Neural-network predictions for real and hypothetical materials

With ML-r2SCAN, we obtain for the amorphous Al2O3/Ag3Tl interface (remark: a learned potential made the glass; this method failed a lab check) an eWF of 3.97 eV.